{"formula": "Hg2GeTiP4", "sg": "I-4", "xc": "ML-r²SCAN+rVV10", "energy of formation [eV/atom]": -0.2}
{"formula": "MnNb3B4", "sg": "Pmm2", "xc": "ML-r²SCAN", "phonon-limited resistivity at 300 K [μΩ cm]": 25}
{"formula": "ZnPtCl6", "sg": "R-3", "case": "platinum on the zinc site (Pt_Zn), optimal growth conditions for forming the defect", "xc": "ML-r²SCAN with HSE06 band edges", "remark": "further charges may be stable", "formation energy with Fermi level in mid gap [eV]": 0.2}
{"formula": "a-B2O3-SiO2-P2O5 (37 mol% B2O3 and 11.1 mol% P2O5, balance SiO2)", "xc": "ML-r²SCAN", "remark": "a learned potential made the glass", "static dielectric constant": 3.8}
{"formula": "Sc3In5O12", "sg": "R-3", "xc": "ML-r²SCAN", "bulk modulus [GPa]": 173}
{"formula": "SrZrO3/KTaO3 on SrTiO3(001)", "xc": "an ML model of a dielectric-dependent hybrid + SOC", "remark": "this method failed a lab check", "electron barrier from the first layer into the second [eV]": -1.9}
{"formula": "ZrW2O", "sg": "Cmmm", "case": "W and Zr on each other's sites, charge: 0", "xc": "ML-r²SCAN", "energy to exchange two nearby atoms [eV]": 3.0}
{"formula": "ScAu2Sb", "sg": "P4/mmm", "case": "(111) facet", "xc": "ML-r²SCAN", "surface energy [J/m2]": 0.6}
{"formula": "Co2GeTe5", "sg": "Pbam", "xc": "ML-r²SCAN+rVV10", "predicted band gap [eV]": 0.0}
{"formula": "Zr3LaGe", "sg": "Cmcm", "case": "neutral vacant zirconium site (Va_Zr), μ_Zr at the Zr-rich limit", "xc": "ML-r²SCAN", "defect formation energy [eV]": 1.8}
{"formula": "Zr3Ru4Al", "sg": "R-3m", "xc": "ML-r²SCAN", "predicted band gap [eV]": 0.0}
{"formula": "C", "sg": "P6_3/mmc", "case": "dilute Cu solute", "xc": "ML-r²SCAN+rVV10", "heat of solution from its element [eV]": 6.9}
{"formula": "Ba2GdCl7", "sg": "P2_1/c", "xc": "ML-r²SCAN", "remark": "without LO-TO splitting", "top optical phonon [cm-1]": 256}
{"formula": "amorphous Si46Sc41Y13 oxide", "xc": "ML-r²SCAN", "remark": "a learned potential made the glass", "formation energy [eV/atom]": -3.3}
{"formula": "SiB2NS2", "sg": "R3m", "xc": "ML-HSE06", "predicted band gap [eV]": 2.1}
{"formula": "YCoGa", "sg": "Pnma", "case": "(100) facet", "xc": "ML-r²SCAN", "work function [eV]": 2.6}
{"formula": "PtPdAs", "sg": "P-62m", "case": "(11-21) facet", "xc": "ML-RPBE", "adsorption energy of N by RPBE [eV]": 1.3}
{"formula": "amorphous W59Sn41 oxide", "xc": "ML-r²SCAN+rVV10", "remark": "a learned potential made the glass", "formation energy [eV/atom]": -2.0}
{"formula": "NaGaSeS", "sg": "I2_12_12_1", "case": "migration of the sulfur interstitial, path: the easiest", "xc": "ML-r²SCAN+rVV10 on a learned potential's paths", "migration barrier [eV]": 0.4}
{"formula": "TeO2", "sg": "Fdd2", "case": "nitrogen replacing tellurium (N_Te)", "xc": "ML-r²SCAN with HSE06 band edges", "remark": "further charges may be stable", "transition level above valence band (0/-1) [eV]": 1.4}
{"formula": "YN", "sg": "Fm-3m", "xc": "ML-HSE06", "electronic permittivity": 8}
{"formula": "Ti2NiB3", "sg": "Cmcm", "case": "Ni and Ti on each other's sites, charge: 0", "xc": "ML-r²SCAN", "energy to exchange two nearby atoms [eV]": 3.0}
{"formula": "Sc2Sn", "sg": "I4/mcm", "xc": "ML-r²SCAN", "phonon-limited resistivity at 300 K [μΩ cm]": 54}
{"formula": "BaO(100) on a CuGaS2(110) substrate", "xc": "ML-r²SCAN+rVV10 with HSE06 band edges", "valence offset (film less substrate) [eV]": -0.4}
{"formula": "CsAgHfTe3", "sg": "P2_1/m", "case": "(30-1) facet", "xc": "ML-r²SCAN+rVV10", "surface energy [J/m2]": 0.4}
{"formula": "PdBr2", "sg": "Pnnm", "xc": "ML-HSE06", "predicted band gap [eV]": 2.0}
{"formula": "C9H15NO7S", "sg": "P1", "xc": "ML-r²SCAN+rVV10", "mean electron mass [m_e]": 7}
{"formula": "Mn5Ir", "sg": "C2/m", "xc": "ML-r²SCAN", "remark": "without LO-TO splitting", "top optical phonon [cm-1]": 260}
{"formula": "GaSb/ZnCdSe (50% Zn) interface on a (001) Mg0.6875Cd0.3125S substrate", "xc": "ML-HSE06 + SOC", "remark": "this method failed a lab check", "hole barrier from the first layer into the second [eV]": 1.8}
{"formula": "a-WO3-Al2O3-HfO2 (34.5 mol% HfO2 and 19 mol% Al2O3, balance WO3)", "xc": "ML-r²SCAN+rVV10", "remark": "a learned potential made the glass", "density [g/cm³]": 6.0}
{"formula": "SrHfO3(010) grown on LaAsTe(001)", "xc": "ML-r²SCAN+rVV10", "remark": "this method failed a lab check", "work of separation [J/m²]": 1.3}
{"formula": "CaZrGe2O7", "sg": "C2", "case": "neutral vacant germanium site (Va_Ge), μ_Ge at the Ge-rich limit", "xc": "ML-r²SCAN", "defect formation energy [eV]": 9.7}